Output of a DFT surrogate for materials that may not exist:

Crystal & Space group & Case & Theory & Remark & Result \\
\hline
Ca1 Hf1 Se4 Zr2 & Imma, #74 & - & ML-r²SCAN & - & volume-normalized absorption cross section of a small nanosphere in water (700–1350 nm) 8.9 μm²/μm³ \\
In8 Ir4 Rh1 Zr7 & Pmmm, #47 & - & ML-r²SCAN & - & estimated E$_{g}$ (with SOC) 0.00 eV \\
Ba19 O29 Se2 Sr4 & P$\bar{1}$, #2 & - & ML-r²SCAN & - & second-order elastic constant C$_{11}$ 124 GPa \\
Mg1 Pt2 Ti3 & Pmma, #51 & - & ML-r²SCAN & - & minimum plasma frequency 1.73 eV \\
In1 Rh1 Ta2 & P4/mmm, #123 & - & ML-r²SCAN & - & estimated E$_{g}$ (with SOC) 0.00 eV \\
NaZnFSe & R-3m & - & ML-r2SCAN shifted to the HSE06 gap & - & limiting efficiency of a 0.5-micrometre-thick solar cell based on the direct absorption spectrum 7.0 % \\
Co2 Cr1 Ge1 O6 & Cmmm, #65 & - & ML-r2SCAN+U shifted to the HSE06 gap & - & 589 nm absorption coefficient due to k-conserving transitions 0.0 per μm \\
Pt3 Si1 Y1 & I4mm, #107 & - & ML-r²SCAN & - & bulk modulus under hydrostatic loading 176 GPa \\
CaBaH4 & Cmc21 & - & ML-r²SCAN & - & shear wave velocity 2.61 km/s \\
Tl3FeF6 & Fm-3m & - & ML-HSE & - & refractive index n 1.80 \\
YTaS4 & P2/c & - & ML-r2SCAN+rVV10 & - & net magnetization 0.000 μB/atom \\
Cd1 Ce6 Si2 Sr2 Tl10 & R$\bar{3}$m, #166 & - & ML-r²SCAN & - & interband ε$_{2}$ at 1.5 eV 29.7 \\
Ca1 N4 Sr1 Zn4 & P2$_{1}$/m, #11 & - & ML-HSE & - & estimated minimum vertical gap between the valence and conduction bands 1.73 eV \\
Hf1 Y3 Zn1 Zr1 & P$\bar{3}$m1, #164 & neutral Zn vacancy & ML-r²SCAN & - & change in net magnetic moment per vacancy 0.011 Bohr magnetons \\
Mo1 Ni9 Si1 Sr2 Zn5 & C2, #5 & - & ML-r²SCAN & - & shear wave velocity 2.48 km/s \\
Al20 Ba10 Hf9 Yb6 & P$\bar{3}$m1, #164 & - & ML-r²SCAN & - & interband ε$_{2}$ at 3 eV 12.2 \\
Sr2Mg2Zn4IrPt & P3 & - & ML-r²SCAN & - & atomization energy per atom with SOC 2.85 eV atom⁻¹ \\
Ge1 O4 Tc1 & C2/m, #12 & - & ML-r²SCAN & - & estimated minimum vertical gap between the valence and conduction bands 1.14 eV \\
C$_{5}$H$_{10}$GdNO$_{8}$ & P2$_{1}$, #4 & - & ML-r2SCAN+rVV10 & - & second-order elastic constant C$_{44}$ 14.1 GPa \\
La4MgZn2Ge & R-3m & - & ML-r²SCAN & - & interband ε$_{2}$ at 1.25 eV 32.5 \\
F6 Mg1 O6 Se2 Si2 & R$\bar{3}$, #148 & - & ML-HSE06+D3 & - & calculated density 3.44 g/cm³ \\
Mg3B2Ti4O14 & C2 & - & ML-r²SCAN & - & birefringence 0.164 \\
Ba2AlGa2 & P4/mbm & - & ML-r²SCAN & - & unscreened free-carrier plasma energy ħω_p 3.08 eV \\
Ca1 Ni2 Zn5 & Immm, #71 & - & ML-r²SCAN & - & reflectance trough wavelength 465 nm \\
P-3m1 Ge2As2Te5(0001) on P63/mmc MoSe2(0001) & - & - & ML-r2SCAN+rVV10 with HSE06 band edges & - & electron barrier from MoSe$_{2}$ into Ge$_{2}$As$_{2}$Te$_{5}$ -0.43 eV \\
In$_{0.5625}$Al$_{0.4375}$As$_{0.4375}$P$_{0.5625}$/In$_{0.5}$Al$_{0.3125}$Ga$_{0.1875}$As$_{0.8125}$P$_{0.1875}$ heterojunction on a (001) GaAs substrate & - & - & ML-HSE06 + spin-orbit coupling & - & estimated band gap E$_{g}$ of In$_{0.5625}$Al$_{0.4375}$As$_{0.4375}$P$_{0.5625}$ 1.90 eV \\
Am1 Na2 Nb2 O7 & Cmcm, #63 & - & ML-r²SCAN & - & volume per atom 12.8 Å³ per atom \\
Mg2 O10 P3 Rb1 & Pbcn, #60 & - & ML-DD-r2SCANH with spin-orbit coupling & - & DD-r²SCANH direct–fundamental gap difference E$_{g}$,dir − E$_{g}$ 0.000 eV \\
a-GeSb$_{2}$S$_{7}$ & - & - & ML-r2SCAN+rVV10 & a learned potential made the glass & mean coordination number (MCN) 2.4 \\
Hf1 Li4 Te4 & I$\bar{4}$2m, #121 & - & ML-r2SCAN+rVV10 and r2SCAN & - & maximum thin-film energy harvesting figure of merit 0.15 GPa \\
Mn4 Sb3 Ti17 & P4/mmm, #123 & - & ML-r²SCAN & - & spin polarization of the current 8 % \\
Ca1 Cl9 Mg2 & C2, #5 & - & ML-r2SCAN+U and HSE06 & - & refractive index n 1.68 \\